Estimates, from a fitted model

compound | ML-estimated lattice parameter c [Å]
SrCu1.9Ni0.1Sb2 (P4/nmm) | 10.8
Yb0.99Bi0.01VO4 (I4_1/amd) | 6.3
Pb0.22Cr0.78O2 (P42/mnm) | 6.6
CuHfSSi (P4/nmm) | 10.5
AsCrO4 (I4_1/amd) | 9.0
BaCd3Sb5 (P6_3/mcm) | 9.2
BrNNa4 (R-3m) | 20.2
HfInRu6 (P4/mmm) | 6.5
NaRhS2 (R-3m) | 18.3
Ge2LaRh2 (P4/nmm) | 10.0
AlLa3NiSe7 (P6_3) | 6.0
Ti0.15Hf0.85 (P6_3/mmc) | 6.3
BaFe2Se2 (I4/mmm) | 15.1
Li2Zn2Te3O9 (P63/m) | 7.5
Al2Gd3 (I4/mcm) | 9.1
FeH6O6Si (P4_2/n) | 7.2
F6Na2Ta (P4_2/mnm) | 6.5
N2Na2Ti (P-3m1) | 7.6
LiRbS2Zn (I4/mmm) | 12.0
Fe2SnN0.05C0.95 (P6_3/mmc) | 9.3
GdInNi5 (R-3m) | 12.2
CsH4N2Na (P6_222) | 8.0
Fe0.83Co0.17Sb2O4 (P4_2/mbc) | 6.2
Tb0.25Y0.75 (P6_3/mmc) | 7.9
BaY0.41Gd0.59Mn2O5 (P4/nmm) | 9.1
Cl3RbZn (P6_3/mmc) | 8.2
AlHoRh (P-62m) | 3.99
In2.95Ag0.05Pd2 (P-3m1) | 6.0
B2C0.99N0.01Ni2Sc (I4/mmm) | 10.9
ClO3ScSr2 (P4/nmm) | 15.2
IPt (P4_2/ncm) | 9.3
Mn0.14Fe0.86NiGe (P6_3/mmc) | 6.4